DyTaB4 [Pbam]; ML-r²SCAN; shear elastic modulus 199 GPa